# Neural-network predictions for real and hypothetical materials (not first-principles results)

1. orthorhombic AuSn4(001)/orthorhombic BaZnOS(110) junction: ML-r2SCAN+rVV10 (remark: this method failed a lab check) work of separation per unit area 0.94 J/m²
2. tetragonal TaTe4(100)/cubic ZrN(100) junction, lattice match 2: ML-r2SCAN+rVV10 (remark: this method failed a lab check) work of separation per unit area 1.25 J/m²
3. cubic ZnTe(100)/rhombohedral Al2O3(01-12) junction: ML-r2SCAN+rVV10 (remark: this method failed a lab check) work of separation per unit area 0.61 J/m²
4. P-43m Cu3VS4(100) on Ia-3 Lu2O3(100): ML-r2SCAN+rVV10 (remark: this method failed a lab check) work of separation per unit area 1.31 J/m²
5. cubic LaTe(100)/hexagonal SrS(11-20) junction: ML-r2SCAN+rVV10 (remark: this method failed a lab check) work of separation per unit area 0.58 J/m²
6. NaCl-type InTe(111)/hexagonal Zr(10-11) junction: ML-r2SCAN+rVV10 (remark: this method failed a lab check) work of separation per unit area 2.68 J/m²
7. face-centered cubic Al(100)/SiO2(001) (I-42d) junction: ML-r2SCAN+rVV10 (remark: this method failed a lab check) work of separation per unit area 1.54 J/m²
8. C49 ZrSi2(021)/β-Co(100) junction: ML-r2SCAN+rVV10 (remark: this method failed a lab check) work of separation per unit area 3.71 J/m²
9. α-CaF2(111)/cubic CdSe(110) junction: ML-r2SCAN+rVV10 (remark: this method failed a lab check) work of separation per unit area 0.33 J/m²
10. hexagonal InN(11-20)/cubic SrTiO3(110) junction: ML-r2SCAN+rVV10 (remark: this method failed a lab check) work of separation per unit area 1.25 J/m²
11. rhombohedral SrCN2(11-20)/cubic BaSnO3(110) junction: ML-r2SCAN+rVV10 (remark: this method failed a lab check) work of separation per unit area 1.33 J/m²
12. monoclinic PbTi3O7(100)/orthorhombic Na2PtO2(001) junction: ML-r2SCAN+rVV10 (remark: this method failed a lab check) work of separation per unit area 1.06 J/m²
13. monoclinic Ir4Si5(001)/γ-KNO3(11-20) junction: ML-r2SCAN+rVV10 (remark: this method failed a lab check) work of separation per unit area 1.51 J/m²
14. tetragonal TiAlN2(001) [rock salt (100)]/tetragonal AlGaAs2(100) [zincblende (110)] junction, lattice match 2: ML-r2SCAN+rVV10 (remark: this method failed a lab check) work of separation per unit area 1.27 J/m²
15. orthorhombic In4Te3(010)/post-perovskite CaPtO3(110) junction: ML-r2SCAN+rVV10 (remark: this method failed a lab check) work of separation per unit area 1.61 J/m²
16. tetragonal BaMoO4(001)/cubic NaBr(100) junction: ML-r2SCAN+rVV10 (remark: this method failed a lab check) work of separation per unit area 0.54 J/m²